1. amorphous Ti0.21Ge0.79: ML-r2SCAN+rVV10 (remark: a learned potential made the glass) mean coordination number ⟨r⟩ 6
2. amorphous Si0.35Te0.65: ML-r2SCAN+rVV10 (remark: a learned potential made the glass) mean coordination number ⟨r⟩ 3
3. amorphous Sc0.62Zr0.26N0.12 (3.108 g/cc): ML-r2SCAN+rVV10 (remark: a learned potential made the glass; the potential biases the coordination) mean coordination number ⟨r⟩ 9
4. amorphous Ta21Se79: ML-r2SCAN+rVV10 (remark: a learned potential made the glass) mean coordination number ⟨r⟩ 3